Machine-learning estimates, not calculations

formula	theory	remark	work of separation W_sep [J m-2]
Co(0001)/LiGaO2(100) (β-NaFeO2 structure) interface	ML-r2SCAN+rVV10	this method failed a lab check: a work of adhesion's change between two substrates	1.8
Fd-3m Ge(100) on Cmc21 Sr2Nb2O7(010)	ML-r2SCAN+rVV10	-	0.5
P6/mmm FeSn(10-10) on Pm-3m TiIr3(111)	ML-r2SCAN+rVV10	-	3.6
RbSmS2(10-14) covered by HfB2(10-11)	ML-r2SCAN+rVV10	this method failed a lab check: work of separation	1.3